Estimated by a model fitted to DFT

Crystal & Symmetry & System & Method & Remark & Result \\
\hline
β-Ga2O3 & - & Na interstitial and La substituting for Ga side by side & ML-predicted HSE06 & - & pair binding energy at total charge +1 0.14 eV \\
GeO2 & P42/mnm & vacancy-assisted Ca on Ge sites (with V_Ge) with charge -6, rutile & estimated HSE06 & - & migration energy 2.49 eV \\
wurtzite ZnO & - & one Cu atom in an interstitial position paired with the Cu_i defect at nearest-neighbour distance & ML-HSE06 & shallow levels aren't counted & +4/+3 ionization level above the VBM 0.31 eV \\
zinc-blende AlAs & - & complex of Ti substituting for Al and Zr on the Al site & ML-HSE06 & - & binding energy in the neutral charge state 0.47 eV \\
c-In2O3 & - & As_O-Be_In complex & ML-predicted HSE06 & - & energy released by the reaction As_O(+5) + Be_In(0) → As_O–Be_In(+5) 3.3 eV \\
silicon & - & Ca occupying one Si site with interstitial N as its nearest neighbour & ML-HSE06 & shallow levels aren't counted & ε(0/-1) referenced to the valence band edge 0.73 eV \\
4H-SiC & P63mc & Mg atom occupying a Si site next to substitutional Pt on the C sublattice & ML-HSE06 & shallow levels aren't counted & transition level above valence band (0/-1) 1.88 eV \\
bixbyite Y2O3 & - & Se_O-Cu_i complex & estimated HSE06 & - & binding energy (positive if they attract) (Se_O(0) + Cu_i(+2) → Se_O–Cu_i(+2)) 0.5 eV \\
CuAu-I ordered InGaAs2 & - & Y on In's site next to interstitial N, an ordered alloy & surrogate HSE06 & shallow levels aren't counted & thermodynamic charge transition level (+1/0) from the valence band 0.26 eV \\
periclase (MgO) & - & nearest-neighbour configuration of Cl on the O sublattice and As substituting for O & surrogate HSE06 & shallow levels aren't counted & +2/+1 level, VBM-referenced 1.97 eV \\
InGaZnO4 & P2/m & Sc on In's site next to a vacancy of O, an ordered alloy & ML-estimated HSE06 & shallow levels aren't counted & location of ε(+2/0) above the valence band edge 2.64 eV \\
baddeleyite-type HfO2 & - & complex of a La atom occupying a Hf site and an O atom at an interstitial site & ML-HSE06 & - & complex binding energy, La_Hf(-1) + O_i(-2) → La_Hf–O_i(-3) 0.17 eV \\